Estimates for ideal, clean interfaces

We ran ML-estimated r2SCAN+rVV10 on Pnma PbBi₂S₄(001) with a P2₁2₁2₁ Ag₂SiO₃(001) overlayer and found that its work of separation per unit area is 1.06 J m-2.
We ran ML-estimated r2SCAN+rVV10 on Cmc2₁ Ag₂GeS₃(100) with a R3̄m Y₂C(0001) overlayer (remark: this method failed a lab check: work of separation) and found that its work of separation per unit area is 2.46 J m-2.
When Fm3̄m Pt(111) with an I4/mmm In(001) overlayer is calculated with ML-estimated r2SCAN+rVV10, the work of separation per unit area is 3.16 J m-2.
When P2₁3 PtAl(111) with a P6₃/mmc Mg(0001) overlayer is calculated with ML-estimated r2SCAN+rVV10, the work of separation per unit area is 2.8 J m-2.
We ran ML-estimated r2SCAN+rVV10 on Im3̄m Nb(100) with a Fm3̄m CoSi₂(111) overlayer and found that its work of separation per unit area is 4.39 J m-2.
When Fm3̄m SrCl₂(111) with a Pm3̄m RuAl(110) overlayer is calculated with ML-estimated r2SCAN+rVV10 (remark: this method failed a lab check: work of separation), the work of separation per unit area is 0.6 J m-2.
When R3̄c Ga₂O₃(0001) with a P6₃/mcm Y₅Ge₃(0001) overlayer is calculated with ML-estimated r2SCAN+rVV10 (remark: this method failed a lab check: work of separation), the work of separation per unit area is 3 J m-2.
When Fm3̄m Pt(111) with an I4/mcm Mo₅Ge₃(101) overlayer is calculated with ML-estimated r2SCAN+rVV10, the work of separation per unit area is 4.3 J m-2.
We ran ML-estimated r2SCAN+rVV10 on P4̄3m Cu₃TaS₄(110) with a R3̄m B₆O(011̄2) overlayer and found that its work of separation per unit area is 1.05 J m-2.
When C2/c LuNbO₄(110) with a F4̄3m InSb(110) overlayer is calculated with ML-estimated r2SCAN+rVV10, the work of separation per unit area is 0.44 J m-2.
We ran ML-estimated r2SCAN+rVV10 on Immm CsO(011) with a Pm3̄m Fe₄N(110) overlayer (remark: this method failed a lab check: work of separation) and found that its work of separation per unit area is 0.45 J m-2.
When P63/mcm Hf5Al3N(10-10) on P63mc GaN(11-20) is calculated with ML-estimated r2SCAN+rVV10 (remark: this method failed a lab check: work of separation), the work of separation per unit area is 2.56 J m-2.
We ran ML-estimated r2SCAN+rVV10 on Immm V3B4(110) on I4/mcm Co2B(211) and found that its work of separation per unit area is 4.32 J m-2.
When Fm3̄m Co₂MnGa(111) with a Pm3̄m NbIr₃(111) overlayer is calculated with ML-estimated r2SCAN+rVV10, the work of separation per unit area is 5.03 J m-2.
We ran ML-estimated r2SCAN+rVV10 on Co(0001) on IrO2(101) (rutile structure) (remark: this method has passed no lab check, and failed one on pairs that react) and found that its interface separation energy is 3.27 J m-2.
When I4/mmm In(001) with a R3̄m As(0001) overlayer is calculated with ML-estimated r2SCAN+rVV10, the work of separation per unit area is 0.52 J m-2.